Estimated by a model fitted to DFT

formula, symmetry, case, method, result
monoclinic HfO2, P21/c, C_{i}–Ca_{Hf} pair, ML-estimated HSE, complex binding energy for (Ca_{Hf}-C_{i})′′′′ formed from Ca_{Hf}′′ + C_{i}′′ (positive = bound) -0.54 eV
bixbyite In2O3, Ia-3, W on In's site next to Y on In's site, estimated HSE, complex binding energy for Fermi level at the conduction band minimum (positive = bound) 0.1 eV